Machine-learning estimates, not calculations

m-hafnium oxide, N_{O}–N_{O} center | ML-predicted HSE06 hybrid DFT (remark: shallow levels aren't counted) | (+3/+2) defect level below the bottom of the conduction band 3.66 eV
4H-SiC [P63mc], Ti on Si's site next to interstitial C | ML-predicted HSE06 hybrid DFT (remark: shallow levels aren't counted) | (+1/0) defect level below the bottom of the conduction band 1.78 eV